Estimated by a model fitted to DFT

compound, theory, remark, interface separation energy [J/m^2]
MgMoN2 (0001)/Ge2ON2 (100) stack, estimated r²SCAN+rVV10, -, 3.2
Im-3m Li(110) on Pm-3m SrMg(100), estimated r²SCAN+rVV10, -, 1.1
Ti (0001)/Ag3Sn (100) stack, estimated r²SCAN+rVV10, -, 3.2
Pm-3m YbIn(110) on Im-3m Nb(110), estimated r²SCAN+rVV10, -, 2.7
Nb6C5 (021)/Mg3Sb2 (10-11) stack, estimated r²SCAN+rVV10, this method failed a lab check: work of separation, 1.8
Ti5Si3 (10-11)/Na (110) stack, estimated r²SCAN+rVV10, -, 1.1
Ru (0001)/NaInSe2 (11-20) stack, estimated r²SCAN+rVV10, this method failed a lab check: work of separation, 2.1
Pt2B (10-10)/FeNi3 (111) stack, estimated r²SCAN+rVV10, -, 4
KYS2 (0001)/HfS2 (0001) stack, estimated r²SCAN+rVV10, -, 0.3
TaSb2 (10-1)/Ge2Sb2Te5 (0001) stack, estimated r²SCAN+rVV10, this method failed a lab check: work of separation, 0.3
TiRe (100)/YH2 (111) stack, estimated r²SCAN+rVV10, -, 3.1
Fd-3m LiZn(110) on P63/mmc Tm(10-11), estimated r²SCAN+rVV10, -, 2
Sr3SnO (100)/YMg (100) stack, estimated r²SCAN+rVV10, -, 1.5
Ti3B4 (001)/MnPt (110) stack, estimated r²SCAN+rVV10, -, 3.6
BeTe (110)/B (11-20) stack, estimated r²SCAN+rVV10, -, 1.2
Bi2Ir2O7 (111)/Ho2O2Se (0001) stack, estimated r²SCAN+rVV10, this method failed a lab check: work of separation, 2.1
Ta (110)/AlF3 (10-11) stack, estimated r²SCAN+rVV10, this method failed a lab check: work of separation, 1.2
Fe2B (001)/ThRh3 (100) stack, estimated r²SCAN+rVV10, -, 5.1
hexagonal NbN (10-10)/VTc (110) stack, estimated r²SCAN+rVV10, -, 3.9
P2/c LuTaO4(010) on P41212 TeO2(110), estimated r²SCAN+rVV10, -, 0.6
LaPt2 (100)/CdCN2 (01-12) stack, estimated r²SCAN+rVV10, this method failed a lab check: work of separation, 1.4
Mo2N (001)/YF3 (010) stack, estimated r²SCAN+rVV10, this method failed a lab check: work of separation, 0.8
GaSb (111)A/Bi2Se3 (0001) stack, estimated r²SCAN+rVV10, -, 0.4
Ta3AlC2 (0001)/TaB2 (0001) stack, estimated r²SCAN+rVV10, -, 6.6